Compound	Method	Interfacial energy per unit area (γ$_{int}$) [J/m2]
Y2Au on BAs(001)	ML-r2SCAN	-0.76
RhAs on Ga2AsP(110)	ML-r2SCAN	0.77
BAs(001)/Mg$_3$La interface	ML-r2SCAN	-0.69
Si(111)/ScNiSi interface, with segregated La	ML-r2SCAN	0.27
AlGaN$_2$(000$\bar{1}$)/ZrAg interface	ML-r2SCAN	0.34
H-terminated diamond(110)/AuGa interface	ML-r2SCAN	-0.21
4H-SiC(0001)/K interface	ML-r2SCAN	2.26
diamond(001)/MgAg interface	ML-r2SCAN	4.21
BP(110)/Mg$_2$Er interface	ML-r2SCAN	-0.07
BAs(110)/PdCoO$_2$ interface	ML-r2SCAN	-1.41
GaSb(110)/Cu$_3$Se$_2$ interface	ML-r2SCAN	0.21
β-Ga$_2$O$_3$(010)/NiSi interface	ML-r2SCAN	1.13
YZn on H-terminated diamond(110)	ML-r2SCAN	0.14
AlAs(110)/Mo$_3$S$_4$ interface	ML-r2SCAN	0.73
Si(001)/ZrPd$_3$ interface, with segregated Cl	ML-r2SCAN	0.66
α-Ga$_2$O$_3$(11$\bar{2}$0)/Ti$_5$Ge$_3$ interface	ML-r2SCAN	-3.25
3C-SiC(001)/HfRh$_3$ interface	ML-r2SCAN	1.44
ZnSe(001)/LaPd$_5$ interface	ML-r2SCAN	-0.31
H-terminated diamond(001)/ZrVSi interface	ML-r2SCAN	2.03
diamond(110)/ScH$_2$ interface	ML-r2SCAN	3.15
GaN(0001)/LaPd$_5$ interface	ML-r2SCAN	0.91
CuZn on 3C-SiC(001)	ML-r2SCAN	1.82
Mo3Ga on AlSb(001)	ML-r2SCAN	1.46
InGaAs$_2$(001)/ZrRu$_2$ interface	ML-r2SCAN	0.32
4H-SiC(000$\bar{1}$)/AuIn$_2$ interface	ML-r2SCAN	1.90
c-BN(110)/NbIr$_3$ interface	ML-r2SCAN	4.18
Tm on CdZnTe2(001)	ML-r2SCAN	-1.80
TaSn2 on Ga2AsP(001)	ML-r2SCAN	0.89
PdBi2 on c-BN(110)	ML-r2SCAN	3.63
Cd$_2$SeTe(110)/Zn interface	ML-r2SCAN	0.46
c-BN(110)/TaTe$_2$ interface	ML-r2SCAN	3.37
diamond(001)/AuCu interface	ML-r2SCAN	4.56